Estimates from a network trained on simulations (not calculations)

| Formula | Symmetry | Case | Method | Remark | (0/-) charge transition level above the VBM [eV] |
|---|---|---|---|---|---|
| LuNbO4 | I41/a | Pt on Nb's site | ML-hybrid DFT (HSE06) | further charges may be stable | 1.85 |
| Ca2Hf7O16 | R-3 | Nb on Hf's site | ML-hybrid DFT (HSE06) | further charges may be stable | 4.63 |